Estimates, from a fitted model

For each compound: ML-estimated thermal conductivity [W/(m K)]; ML-estimated modulus of rigidity [gigapascals]; ML-estimated Debye temperature [kelvin]; ML-estimated melting point [kelvins]
Ba₁₂Pr₃Si₂Sb₃S₂₈ 0.57, 20, 228, 1493
ordered Mg₂Sn₀.₇₅Si₀.₂₅ 3.84, 37, 385, 1129
Cs₂NaTbI₆ 0.418, 6.6, 114, 960
Na₉BiTe₆ 0.66, 11, 178, 1012
SrYPO₅ 2.36, 53, 478, 1940
Cs₀.₇₅Li₀.₂₅Br 0.53, 8.0, 144, 808
Y₃Al₅S₁₂ 2.65, 38, 404, 1472
Eu₂Co₆Ge₅ 11.1, 61, 324, 1398
RuFe₂ 41.0, 120, 477, 1775
Tb₂.₁V₂.₉S₇ 2.01, 46, 344, 1739
Eu₂Cu₃Ni₃Ge₄ 16.6, 43, 276, 1269
Li4SO5 2.67, 31, 564, 1123
InSiO₃ 12.6, 53, 465, 1566
ytterbium(III) hydride 5.2, 35, 347, 997
Mg₃FeTe₃S 1.61, 15, 213, 1330
Ga₀.₀₁C₀.₉₉ 1016, 410, 1887, 2235